These calculated values have been blurred a little, so none is exact

At the approximate HSE06 hybrid DFT level, the C-H pair (C_O–H_i) in o-HfO2 (Pca21) shows a (-1/+1) defect level above the top of the valence band of 3.4 eV.
At the approximate HSE06 hybrid DFT level, F on O's site next to Hf on Al's site in alpha-Al2O3 (R-3c) shows a (-1/0) defect level above the top of the valence band of 7.38 eV.